# Surrogate-model predictions for possibly hypothetical materials (not simulated directly)

Within ML-HSE06, amorphous Si51Al34Ti15 oxynitride with 21% N (remark: a learned potential made the glass) is found to have a predicted gap with tail states of 3.3 eV. Within ML-r²SCAN, amorphous Mg59Al28Be13 oxide (remark: a learned potential made the glass) is found to have a predicted gap with tail states of 3.6 eV. amorphous Si92Al8 oxynitride with 17% N was studied in ML-r²SCAN (remark: a learned potential made the glass), where its predicted gap with tail states equals 4.2 eV. amorphous As7Ga11Se82 was studied in ML-HSE06 (remark: a learned potential made the glass), where its predicted gap without tail states equals 1.9 eV. amorphous As62Te11Se27 was studied in ML-r2SCAN+D3 (remark: a learned potential made the glass), where its predicted gap without tail states equals 1.3 eV. Within ML-HSE06, amorphous Se60Y40 oxynitride with 9% N (remark: a learned potential made the glass) is found to have a predicted gap with tail states of 4.2 eV. glassy Si0.67Al0.33O1.701N0.09 was studied in ML-HSE06 (remark: a learned potential made the glass), where its predicted gap with tail states equals 5.3 eV. Within ML-HSE06, glassy Ga44Si15Se41 (remark: a learned potential made the glass) is found to have a predicted gap without tail states of 2.2 eV. Within ML-r²SCAN, amorphous Al70Sb30 oxynitride with 36% N (remark: a learned potential made the glass) is found to have a predicted gap with tail states of 2.3 eV. Within ML-HSE06, glassy Si0.56Mg0.26La0.18O0.86N0.527 (remark: a learned potential made the glass) is found to have a predicted gap with tail states of 4.2 eV. Within ML-HSE06, amorphous Sb27As73 (remark: a learned potential made the glass) is found to have a predicted gap without tail states of 1.4 eV. amorphous Ti50Mg33Si17 oxide was studied in ML-r²SCAN (remark: a learned potential made the glass), where its predicted gap with tail states equals 3.0 eV. glassy Ga8Si13Te62Se17 was studied in ML-HSE06 (remark: a learned potential made the glass), where its predicted gap without tail states equals 1.5 eV. Within ML-r²SCAN, glassy Si0.71Y0.29O0.966N0.592 (remark: a learned potential made the glass) is found to have a predicted gap with tail states of 3.6 eV. Within ML-r2SCAN+D3, glassy Ga22Sb17Te44S17 (remark: a learned potential made the glass) is found to have a predicted gap without tail states of 1.3 eV. Within ML-HSE06, glassy Ge24Si18Se26S32 (remark: a learned potential made the glass) is found to have a predicted gap without tail states of 2.6 eV.